Surrogate-model predictions

the junction between β-(In0.25Ga0.75)2O3 and β-Al0.75In0.5Ga0.75O3 grown on β-Ga2O3(010) was studied in an ML model of a dielectric-dependent hybrid + spin-orbit coupling (remark: this method failed a lab check), where its electron barrier from β-In0.5Ga1.5O3 into β-Al0.75In0.5Ga0.75O3 equals 0.47 eV.
the junction between Sr0.5Pb0.5SnO3 and NaTaO3 grown on SrTiO3(001) was studied in an ML model of a dielectric-dependent hybrid + spin-orbit coupling (remark: this method failed a lab check), where its electron barrier from Sr0.5Pb0.5SnO3 into NaTaO3 equals -0.01 eV.
Within an ML model of a dielectric-dependent hybrid + spin-orbit coupling, KTaO3/NaNb0.75Sb0.25O3 on SrTiO3(001) (remark: this method failed a lab check) is found to have an electron barrier from KTaO3 into NaNb0.75Sb0.25O3 of -0.13 eV.
the junction between β-Al0.75In0.5Ga0.75O3 and β-(Al0.625Ga0.375)2O3 grown on β-Al0.5In0.5GaO3(010) was studied in an ML model of a dielectric-dependent hybrid + spin-orbit coupling (remark: this method failed a lab check), where its electron barrier from β-Al0.75In0.5Ga0.75O3 into β-Al1.25Ga0.75O3 equals 1.11 eV.
the junction between Sr0.5Pb0.5TiO3 and NaTa0.5Sb0.5O3 grown on SrTiO3(001) was studied in an ML model of a dielectric-dependent hybrid + spin-orbit coupling (remark: this method failed a lab check), where its electron barrier from Sr0.5Pb0.5TiO3 into NaTa0.5Sb0.5O3 equals 0.95 eV.
the junction between β-AlIn0.5Ga0.5O3 and β-Al0.5In0.25Ga1.25O3 grown on β-Al1.25In0.25Ga0.5O3(001) was studied in an ML model of a dielectric-dependent hybrid + spin-orbit coupling (remark: this method failed a lab check), where its electron barrier from β-AlIn0.5Ga0.5O3 into β-Al0.5In0.25Ga1.25O3 equals 0.11 eV.
the junction between β-(Al0.625Ga0.375)2O3 and β-Al0.75In0.5Ga0.75O3 grown on β-Al0.25Ga1.75O3(−201) was studied in an ML model of a dielectric-dependent hybrid + spin-orbit coupling (remark: this method failed a lab check), where its electron barrier from β-Al1.25Ga0.75O3 into β-Al0.75In0.5Ga0.75O3 equals -0.91 eV.
the junction between CaZrO3 and BaZr0.25Ti0.75O3 grown on KNbO3(001) was studied in an ML model of a dielectric-dependent hybrid + spin-orbit coupling (remark: this method failed a lab check), where its electron barrier from CaZrO3 into BaZr0.25Ti0.75O3 equals -2.27 eV.
Within an ML model of a dielectric-dependent hybrid + spin-orbit coupling, the junction between La0.5Bi0.5InO3 and PbZrO3 grown on La0.5Bi0.5ScO3(001) (remark: this method failed a lab check) is found to have an electron barrier from La0.5Bi0.5InO3 into PbZrO3 of -0.41 eV.
Within an ML model of a dielectric-dependent hybrid + spin-orbit coupling, the junction between Ba0.5Pb0.5Hf0.25Ti0.75O3 and SrZr0.25Ti0.75O3 grown on LSAT(001) (remark: this method failed a lab check) is found to have an electron barrier from Ba0.5Pb0.5Hf0.25Ti0.75O3 into SrZr0.25Ti0.75O3 of 0.23 eV.
Within an ML model of a dielectric-dependent hybrid + spin-orbit coupling, the junction between K0.5Ag0.5Ta0.5Nb0.5O3 and Ba0.5Sr0.5Zr0.25Sn0.75O3 grown on PbSn0.75Ti0.25O3(001) (remark: this method failed a lab check) is found to have an electron barrier from K0.5Ag0.5Ta0.5Nb0.5O3 into Ba0.5Sr0.5Zr0.25Sn0.75O3 of 1.35 eV.
Within an ML model of a dielectric-dependent hybrid + spin-orbit coupling, the junction between β-AlIn0.5Ga0.5O3 and β-(In0.125Ga0.875)2O3 grown on β-Al1.25Ga0.75O3(001) (remark: this method failed a lab check) is found to have an electron barrier from β-AlIn0.5Ga0.5O3 into β-In0.25Ga1.75O3 of -0.23 eV.
Within an ML model of a dielectric-dependent hybrid + spin-orbit coupling, the junction between KTaO3 and Sr0.5Pb0.5HfO3 grown on Ba0.5Pb0.5Zr0.5Ti0.5O3(001) (remark: this method failed a lab check) is found to have an electron barrier from KTaO3 into Sr0.5Pb0.5HfO3 of 1.29 eV.
the junction between LaYO3 and SrSnO3 grown on KNbO3(001) was studied in an ML model of a dielectric-dependent hybrid + spin-orbit coupling (remark: this method failed a lab check), where its electron barrier from LaYO3 into SrSnO3 equals -3.19 eV.
Within an ML model of a dielectric-dependent hybrid + spin-orbit coupling, the junction between Sr0.5Pb0.5Sn0.5Ti0.5O3 and BaTiO3 grown on GdScO3(001) (remark: this method failed a lab check) is found to have an electron barrier from Sr0.5Pb0.5Sn0.5Ti0.5O3 into BaTiO3 of -1.12 eV.
Within an ML model of a dielectric-dependent hybrid + spin-orbit coupling, the junction between SrHf0.5Ti0.5O3 and KSbO3 grown on SrZr0.5Ti0.5O3(001) (remark: this method failed a lab check) is found to have an electron barrier from SrHf0.5Ti0.5O3 into KSbO3 of -3.43 eV.